{"compound": "SnSeS", "space_group": "P2₁/c", "system": "Sᵢ defect, growth conditions most conducive to defect formation", "method": "ML-r2SCAN+rVV10 with HSE06 band edges", "remark": "further charges may be stable", "formation energy with Fermi level in mid gap [eV]": 0.70}